ML-r2SCAN+rVV10 predicts that 2L-Sb2CSe2 (remark: this method failed a lab check) has a separation work of 0.330 J/m^2.
ML-r2SCAN+rVV10 gives 2L-Sr3Co2O5I2 (remark: this method failed a lab check) a separation work of 0.294 J/m^2.